| compound | functional | remark | formation energy [eV/atom] |
|---|---|---|---|
| melt-quenched amorphous hafnium yttrium oxynitride (Hf0.67Y0.33O0.806N0.686) | ML-r2SCAN+rVV10 | a learned potential made the glass | -2.8 |
| amorphous Zr51Ti34Si9Hf6 oxide | ML-r2SCAN+rVV10 | a learned potential made the glass | -3.5 |